Formula, Theory, Remark, Estimated Tauc gap [eV]
"germanium-tellurium-selenium glass (6 at.% Ge, 51 at.% Te and 43 at.% Se)", ML-r2SCAN with HSE06's shift, a learned potential made the glass; this method failed a lab check, 0.7
Si₂₀.₁Y₁₂.₆Al₃.₂O₆₄ glass, ML-r2SCAN with HSE06's shift, a learned potential made the glass; this method failed a lab check, 6.4